A fitted model's guesses for possibly hypothetical materials.

1. trigonal MgSb4S7 (P-3m1): ML-r2SCAN+rVV10 shifted to the HSE06 gap n (E ∥ c, λ = 589 nm) 4.4
2. ZrRhNiSi2 (I-4m2): ML-DFT-r2SCAN imaginary part of the interband dielectric function at 1.5 eV 22
3. tetragonal CdAsP (P4_32_12): ML-DFT-r2SCAN volume per atom 25 Å³ per atom
4. Cs3RbTe2 (P-4m2): ML-r2SCAN+rVV10 estimated direct band gap 2.2 eV
5. YZrVO6 (P3): ML-r2SCAN shifted to the HSE06 gap n(E ⊥ c) at 589 nm 2.3
6. tetragonal Zr2HfPt4As4 (I-42m): ML-DFT-r2SCAN maximum piezoelectric strain constant in shear 1.4 pC/N
7. orthorhombic CuAlTeS (I2_12_12_1): ML-r2SCAN+rVV10 vibrational free energy F_vib at T = 298 K -16 meV/atom
8. monoclinic In2YTe4 (C2/m): ML-HSE06+D3 magnetic moment 0.00 μ_B/atom
9. LaSm2H3O3 (I-42m): ML-DFT-r2SCAN Pugh ratio (K/G) 1.8
10. tetragonal ordered Cd0.25Zn0.75Se (P-4m2), Al substitutional on Cd (AlCd): ML-r2SCAN+rVV10 with HSE06 band edges (remark: further charges may be stable) (+/0) donor level below the conduction band 0.0 eV
11. CaZr2O2N2 (Pnma): ML-DFT-r2SCAN energy spacing of the two uppermost valence bands 0.02 eV
12. Rb2ZrTeS2 (Cmcm): ML-r2SCAN+rVV10 cohesive energy per atom 4.3 eV/atom
13. Ba(NO3)Cl (Pnma): ML-DFT-r2SCAN single-crystal elastic constant C13 21 GPa
14. monoclinic K2MgBi2S6 (P2_1/c): ML-r2SCAN with spin–orbit coupling spin splitting of the valence band 0.0 meV
15. monoclinic Pb(TeO3)2 (P2_1/c): ML-DFT-r2SCAN energy spacing of the two uppermost valence bands 0.00 eV
16. tetragonal ScHfMn2 (P4/mmm): ML-DFT-r2SCAN degree of transport spin polarisation 36 %